We used a machine-learned model to estimate what the named method would give for every value below; these are not calculations or measurements. Some random noise has been added.

For the Pt3Sn (111)-on-CaF2 (111) (fluorite structure) interface carrying 0.92 ML of H (remark: this method failed a lab check: a work of adhesion's change between two substrates), the relaxed work of adhesion at the surrogate r²SCAN+rVV10 level of theory is about 0.5 J m-2.
Turning to the Cl interstitial where Pd2Ge meets Ge (111) (remark: an idealized interface), the surrogate r2SCAN interface segregation energy (lowest-energy interface site minus semiconductor bulk site) amounts to -2.6 eV.
The table lists the surrogate HSE06 Eb for neutral defects (> 0 is attractive) for niobium at the germanium position next to a scandium interstitial (Nb(Ge)–Sc(i)) in zincblende Si0.5Ge0.5 (alloy in an ordered configuration) as 1.84 eV.
In the surrogate r2SCAN description of Pt (001) in contact with ZrSiO4 (100) (zircon structure) across an interface containing C at 0.87 monolayer coverage (remark: not checked against measurements), the work of separation (relaxed, with the impurity staying on whichever surface gives the lower energy) is 0.2 J m-2.
The surrogate HSE06 prediction for the stepwise interstitial binding energy of a single Ga2V defect in α-germanium with a single H interstitial attached (remark: all defects neutral) is about 2.0 eV.
We report the surrogate r2SCAN relaxed separation energy per unit area for an overlayer of Ir (001) on CaF2 (111) (fluorite structure) with F at a coverage of 1/2 ML at the buried interface (remark: not checked against measurements) as 0.4 J m-2.
Turning to a pair made of substitutional Sb and substitutional vanadium in Ge, the surrogate HSE06 binding energy of the complex for neutral defects (energy released on pairing) amounts to 0.5 eV.
Result for Ag on Zn's site next to interstitial Na in zinc-blende ZnSe (F-43m), surrogate HSE06 level, pairing energy (neutral defects, positive = bound): 3.1 eV.
For a system consisting of the Ni (111)/SrMoO4 (001) (scheelite structure) boundary decorated with S at a coverage of 0.17 ML (remark: this method failed a lab check: a work of adhesion's change between two substrates), the surrogate r²SCAN+rVV10 relaxed separation work is about 0.50 J m-2.
The surrogate HSE06 data give the pairing energy for neutral pair from neutral constituents (> 0 is attractive) for the Co-Mn pair (Co_Si–Mn_Si) in Si as 1.2 eV.
For the relaxed separation work of an interface holding 4.9e14 atoms/cm² of H between Cd (0001) and CoSi (110) (FeSi structure) (remark: this method has passed no lab check, and failed one on pairs that react), surrogate r²SCAN+rVV10 yields about 1.2 J m-2.
Note on Ag (111) in contact with HfO2 (001) (baddeleyite structure) across an interface containing Al at an areal density of 6.3 nm^-2 (remark: not checked against measurements): relaxed adhesion energy (work per area to split the interface, minimized over which surface keeps the impurity) with surrogate r2SCAN is 1.08 J m-2.
According to surrogate r2SCAN, the minimum segregation energy (interface minus semiconductor interior, at the most favourable site) for an interface between YGa6 and Si (100) containing H at an interstitial site (remark: an idealized interface) equals -1.2 eV.
The surrogate r2SCAN prediction for the work of separation of an interface holding F at an areal density of 4.3 nm^-2 between Ga (010) and WSi2 (001) (molybdenum disilicide structure) (remark: not checked against measurements) is about 0.7 J m-2.
Note on O_i-Ti_Si in 3C-SiC (F-43m): binding energy Eb (positive means attraction) for neutral defects with surrogate HSE06 is about 1.4 eV.
Method: surrogate r2SCAN; property: interface segregation energy (referenced to the dopant inside the semiconductor, negative if the best interface site attracts it); structure: Te occupying one Si site located at the SiGe (100)/Ti boundary (remark: an idealized interface); value: -2.37 eV.
The short answer is that the surrogate HSE06 neutral complex binding energy for the nearest-neighbour pair of a single In atom replacing W and the Se monovacancy in 1L WSe2 is about 1.2 eV.
Next is the Sb-on-Mo substitution paired with an adsorbed Zr atom at nearest-neighbour distance in 1L MoTe2 (remark: all defects neutral), where surrogate HSE06 puts the defect-defect binding energy at about 2.19 eV.
